Compound; Symmetry; Functional; Result
Ti2Al2C; P-3m1; ML-hybrid DFT (HSE06); estimated bandgap energy 0.0 eV
Gd3Si5 deposited on ZnO(0001); -; ML-DFT (r2SCAN); specific interfacial energy -3.6 J m-2